{"formula": "TiGe₂/3C-SiC(001) Schottky junction", "xc": "ML-r2SCAN with HSE06 band edges", "remark": "this method failed a lab check", "electron barrier [eV]": 0.33}
{"formula": "Zr₅Ge₃/Si(110) Schottky junction", "xc": "ML-r2SCAN with HSE06 band edges", "remark": "this method failed a lab check", "electron barrier [eV]": 0.33}
{"formula": "ZrNi₂Si₂/4H-SiC(0001) Schottky junction", "xc": "ML-r2SCAN with HSE06 band edges", "remark": "this method failed a lab check", "electron barrier [eV]": 1.40}
{"formula": "ScZn on AlN(000-1)", "xc": "ML-r2SCAN with HSE06 band edges", "remark": "this method failed a lab check", "electron barrier [eV]": 1.64}
{"formula": "PtIn₂/Ge(111) Schottky junction", "xc": "ML-r2SCAN with HSE06 band edges", "remark": "this method failed a lab check", "electron barrier [eV]": 0.71}
{"formula": "ZrVSi/4H-SiC(0001) Schottky junction", "xc": "ML-r2SCAN with HSE06 band edges", "remark": "this method failed a lab check", "electron barrier [eV]": 1.32}
{"formula": "ZrRu2 on Ge(001)", "xc": "ML-r2SCAN with HSE06 band edges", "remark": "this method failed a lab check", "electron barrier [eV]": 0.45}
{"formula": "TaCo₂Ga/SiGe(110) Schottky junction", "xc": "ML-r2SCAN with HSE06 band edges", "remark": "this method failed a lab check", "electron barrier [eV]": 0.61}
{"formula": "LaC₂/3C-SiC(001) Schottky junction", "xc": "ML-r2SCAN with HSE06 band edges", "remark": "this method failed a lab check", "electron barrier [eV]": 0.47}
{"formula": "Nb3Pt on H-terminated diamond(111)", "xc": "ML-r2SCAN with HSE06 band edges", "remark": "this method failed a lab check", "electron barrier [eV]": 4.52}
{"formula": "TiZn3 on GaAs(001)", "xc": "ML-r2SCAN with HSE06 band edges", "remark": "this method failed a lab check", "electron barrier [eV]": 0.53}
{"formula": "Pd5In3 on AlN(10-10)", "xc": "ML-r2SCAN with HSE06 band edges", "remark": "this method failed a lab check", "electron barrier [eV]": 3.19}
{"formula": "Zr₅Pb₃/O-terminated diamond(110) Schottky junction", "xc": "ML-r2SCAN with HSE06 band edges", "remark": "this method failed a lab check", "electron barrier [eV]": 3.21}
{"formula": "Ti2AlN on GaN(10-10)", "xc": "ML-r2SCAN with HSE06 band edges", "remark": "this method failed a lab check", "electron barrier [eV]": 0.62}
{"formula": "HfRh3 on 6H-SiC(0001)", "xc": "ML-r2SCAN with HSE06 band edges", "remark": "this method failed a lab check", "electron barrier [eV]": 1.22}
{"formula": "Ti5Si3 on N-terminated diamond(001)", "xc": "ML-r2SCAN with HSE06 band edges", "remark": "this method failed a lab check", "electron barrier [eV]": 3.43}